# ML estimates for possibly hypothetical materials

* Li3BO3 (P21/c), N on O's site: ML-r2SCAN with HSE06 band edges (remark: further charges may be stable) E_c − ε(−/0) 4.1 eV
* Ca3SiO (Pm-3m), Ca vacancy: ML-r2SCAN with HSE06 band edges (remark: further charges may be stable) E_c − ε(−/0) 0.5 eV
* LaAl7N8 (Cm), Al_{N} defect: ML-r2SCAN with HSE06 band edges (remark: further charges may be stable) E_c − ε(−/0) 1.3 eV
* PaTaC2N2O12 (C2/m), C vacancy: ML-HSE (remark: further charges may be stable) E_c − ε(−/0) 1.9 eV